- CdZn₂Be₂S₅ (space group P1̄, triclinic), zinc-site europium: ML-HSE06 (remark: further charges may be stable) charge-state transition level (0/+1) referenced to the VBM 1.0 eV